# Output of a DFT surrogate for materials that may not exist (not simulated directly)

## SrNbZnIn2 (I-4m2)
ML-r2SCAN results
interband ε2 (1.25 eV): 20.3

## iridium manganese oxide Ir$_2$Mn$_3$O (C2/m, No. 12)
ML-r2SCAN+rVV10 results
interband ε2 (1.25 eV): 29.7

## La$_2$YTa$_3$Fe$_{12}$ intermetallic (P$\bar{4}$m2, No. 115)
ML-r2SCAN results
interband ε2 (1.25 eV): 36.2

## palladium gold germanide Pd$_8$AuGe$_2$ (C2/m, No. 12)
ML-r2SCAN results
interband ε2 (1.25 eV): 28.3

## Rh$_2$RuAl intermetallic (Fm$\bar{3}$m, No. 225)
ML-r2SCAN results
interband ε2 (1.25 eV): 44.9

## ScZr2NiCu2Cl3 (Amm2)
ML-r2SCAN results
interband ε2 (1.25 eV): 13.5

## Sr3Al2Ge2 (C2/m)
ML-r2SCAN results
interband ε2 (1.25 eV): 12.1

## La$_5$Mg$_4$Ga$_5$BiP (P$\bar{3}$m1, No. 164)
ML-r2SCAN results
interband ε2 (1.25 eV): 26.0

## Co$_2$MnAl intermetallic (P4mm, No. 99)
ML-r2SCAN results
interband ε2 (1.25 eV): 22.4

## Ba$_3$Y$_2$Te$_2$Se$_3$ (R3m, No. 160)
ML-r2SCAN+rVV10 results
interband ε2 (1.25 eV): 3.95

## LuCo$_6$Ni$_9$Sb$_2$P$_3$ (Pm, No. 6)
ML-r2SCAN results
interband ε2 (1.25 eV): 32.0

## Ca$_2$AuGa$_2$ intermetallic (C2/m, No. 12)
ML-r2SCAN results
interband ε2 (1.25 eV): 23.2

## ScTiZn$_2$ intermetallic (Fm$\bar{3}$m, No. 225)
ML-r2SCAN results
interband ε2 (1.25 eV): 23.3

## lanthanum rhodium silicide LaRh$_2$Si (Cmcm, No. 63)
ML-r2SCAN results
interband ε2 (1.25 eV): 28.5

## HfZr$_2$Rh$_3$ intermetallic (C2/m, No. 12)
ML-r2SCAN results
interband ε2 (1.25 eV): 29.7

## Nb$_5$Pt$_2$Sn intermetallic (Fmmm, No. 69)
ML-r2SCAN results
interband ε2 (1.25 eV): 42.1